Values estimated by a neural network for real and hypothetical materials:

We ran ML-r²SCAN on TlCuZrSe$_{3}$ (Cmcm, #63) (absolute temperature 300 K) and found that its percent of heat-carrying phonon scattering due to four-phonon processes is 20.3.

We ran ML-r²SCAN on AgIn6Pb2 (C2/m) and found that its Fermi-level density of states is 0.408 per eV per atom.

When PrRuO$_{3}$ (Pnma, #62) is calculated with ML-HSE (remark: 4f levels left out), the predicted smallest same-k valence-to-conduction gap with SOC is 1.40 eV.

We ran ML-r²SCAN on a Be$_{2}$GeS$_{4}$(110) slab (Pmn2$_{1}$, #31) and found that its offset of occupied surface levels above the VB edge is 0.515 eV.

When Ta7Mn3SiTe4Se12 (Cmcm) is calculated with ML-r²SCAN+rVV10, the κ$_{L}$,min is 0.465 W/mK.

When Ag3PSe3 (P21/c) is calculated with ML-r²SCAN, the formation enthalpy with spin-orbit coupling is -0.11 eV per atom.

We ran ML-r²SCAN on Ca2Ir2Ga3Al (Cm) and found that its C$_{11}$ is 100 GPa.

When ScZr3P4 (P2/c) is calculated with ML-r²SCAN, the Poisson ratio (ν) is 0.244.

When CaGdFeMnO$_{6}$ (P2$_{1}$/m, #11) is calculated with ML-r²SCAN, the maximum local moment m$_{max}$ is 6.7 μ_B.

When (CNS$_{3}$Cl)(SbF$_{6}$) (P$\bar{1}$, #2) is calculated with ML-r²SCAN+rVV10 shifted to the HSE06 gap, the zero-frequency electronic refractive index is 2.06.

When MnAl3GaCu3Rh3O9 (R-3m) is calculated with ML-r²SCAN, the C$_{11}$ is 327 GPa.

We ran ML-r²SCAN on Ba$_{2}$SrBPO$_{3}$ (I$\bar{4}$, #82) and found that its binding energy of the electron polaron is 91 meV.

We ran ML-r²SCAN on CaMg (Pm$\bar{3}$m, #221) and found that its F$_{vib}$(298 K) is -33 meV per atom.

When VGe2 on c-BN(001) is calculated with ML-r²SCAN with HSE06 band edges (remark: this method failed a lab check), the hole barrier height is 2.75 eV.

When Pb$_{15}$HfTe$_{24}$ (P1, #1) is calculated with ML-r²SCAN+rVV10, the Young's modulus (Y) is 32.9 GPa.

When CuC$_{2}$Se$_{2}$O$_{6}$F$_{6}$ (P$\bar{1}$, #2) is calculated with ML-r²SCAN+rVV10, the net magnetization is 0.011 μB/atom.

We ran ML-r²SCAN on Pt$_{5}$Zn$_{2}$Y$_{2}$ (P$\bar{1}$, #2) and found that its rms electron group velocity at E$_{F}$ is 4.83 ×10⁵ m/s.

When Rh$_{4}$AuIn$_{5}$ (P4/mmm, #123) is calculated with ML-r²SCAN (remark: probably metallic, and in good metals electrons carry most of the heat), the κ$_{L}$,min is 0.661 W/mK.

When Tl$_{2}$Ag$_{2}$MnSe$_{4}$ (C2/m, #12) is calculated with ML-r²SCAN+rVV10, the formation enthalpy with spin-orbit coupling is -0.40 eV per atom.

When Lu$_{8}$GeTe$_{4}$S$_{3}$ (R$\bar{3}$m, #166) is calculated with ML-r²SCAN+rVV10, the reflectivity at the bottom of the spectral dip is 26.4 %.

We ran ML-r²SCAN+U on SrMn$_{4}$O$_{8}$ (C2/m, #12) (absolute temperature 300 K) and found that its median speed of heat-carrying phonons is 3.78 km/s.

We ran ML-r²SCAN on Sc6TeSe2S3 (C2/m) and found that its reflectance dip wavelength is 416 nm.

When KNaTlBi (P4/nmm, #129) (absolute temperature 300 K) is calculated with ML-r²SCAN, the frequency below which phonons contribute 90% of κ$_{L}$ is 70.4 cm-1.

We ran ML-r²SCAN on MgGaAuIn (F-43m) and found that its interband imaginary permittivity ε″ at 2 eV is 20.4.